# A fitted model's guesses for real and hypothetical materials (not simulated directly)

Compound; Space group; Method; Largest intraband plasma frequency [eV]
tetragonal Sc₄AsSeS₂; No. 119; ML-DFT (r2SCAN); 4.93